| Compound | Symmetry | System | Method | Remark | Result |
|---|---|---|---|---|---|
| Ti11Cu2MoAu2C3N4 | P4mm | - | ML-r²SCAN | - | ωp 2.84 eV |
| non-crystalline As46Hf26Si28 | - | - | ML-r²SCAN | a learned potential made the glass | low-frequency dielectric constant 17.3 |
| VTe | Cmcm | (110) surface, from the bulk band edges | ML-HSE06 | - | ionisation energy 5.37 eV |
| orthorhombic AgAu(OH)2 | Pca21, orthorhombic | - | ML-r²SCAN+rVV10 | - | estimated energy band gap 0.55 eV |
| interface of β-Ga0.75Al1.25O3 with β-Al1.25In0.25Ga0.5O3, pseudomorphic on β-Ga2O3(−201) | - | - | an ML model of a dielectric-dependent hybrid + spin-orbit coupling | this method failed a lab check | valence band offset of β-Al1.25Ga0.75O3 with respect to β-Al1.25In0.25Ga0.5O3 -0.17 eV |
| monolayer SnO on Pt(110) | - | - | ML-r²SCAN+rVV10 with HSE06 band edges | this method failed a lab check | Schottky barrier height for electrons 2.16 eV |
| interface of Al0.6875In0.3125Sb with Al0.3125In0.6875As, pseudomorphic on GaSb(001) | - | - | ML-HSE06 + spin-orbit coupling | this method failed a lab check | conduction band offset of In0.6875Al0.3125As with respect to In0.3125Al0.6875Sb -1.02 eV |
| cubic YbLu3 | Pm-3m, cubic | (221)-oriented surface | ML-r²SCAN | - | E_surf 1.06 J/m2 |
| rhombohedral Ca4Ni3Ga | R-3m, rhombohedral | Ga/Ni site exchange, charge: 0 | ML-r²SCAN | - | close anti-site pair energy 0.32 eV |
| AuCr on amorphous Al2O3 with 2 O/nm² between them | - | - | ML-r²SCAN | a learned potential made the glass; this method failed a lab check | effective metal work function 4.86 eV |
| monoclinic Cu2P2O7 | P21/m, monoclinic | vacant phosphorus site | ML-HSE06 | further charges may be stable | (-/0) thermodynamic transition level above the valence band edge 1.84 eV |
| orthorhombic Y(ThO3)(OH) | P212121, orthorhombic | - | ML-r²SCAN | - | effective mass of holes 3.02 m0 |